* monolayer ZrSe3 on Mo(111): ML-r²SCAN+rVV10 work of adhesion W_adh for rigid separation 3.75 J m⁻²